the In$_{x}$Al$_{1-x}$N (x = 0.25)/Al$_{x}$Ga$_{1-x}$N (x = 0.875) interface on AlN(0001) was studied in ML-HSE06 with spin–orbit coupling (remark: this method failed a lab check), where its hole barrier from the first layer into the second equals 0.64 eV.
InBi$_{3}$Mo$_{3}$PbO$_{14}$ (#162) was studied in ML-DFT (r2SCAN), where its energy of formation equals -1.71 eV/atom.
the ScIrZn$_{2}$(001) surface (#139) was studied in ML-DFT (r2SCAN), where its surface energy equals 1.49 J/m2.
melt-quenched amorphous (Nb$_{2}$O$_{5}$)$_{0.496}$(TiO$_{2}$)$_{0.374}$(La$_{2}$O$_{3}$)$_{0.13}$ was studied in ML-DFT (r2SCAN) (remark: a learned potential made the glass), where its static dielectric constant equals 25.5.
a film of TiN (100) [Fm$\bar{3}$m] on AlGaAs$_{2}$ (100) [P$\bar{4}$m2] [zincblende (110)] was studied in ML-r²SCAN+rVV10 (remark: this method failed a lab check), where its work of separation equals 0.79 J/m².
Within ML-r²SCAN+rVV10, the Bi$_{2}$Mg$_{9}$Te$_{6}$(211) surface (#199) is found to have an ionization energy of 4.90 eV.
C$_{As}$ in ZnAs$_{4}$ (#92) was studied in ML-r²SCAN with HSE06 band edges (remark: further charges may be stable), where its transition level above valence band (0/-1) equals 0.19 eV.
melt-quenched amorphous (ZrO$_{2}$)$_{0.585}$(HfO$_{2}$)$_{0.351}$(La$_{2}$O$_{3}$)$_{0.064}$ was studied in ML-DFT (r2SCAN) (remark: a learned potential made the glass), where its static dielectric constant equals 22.6.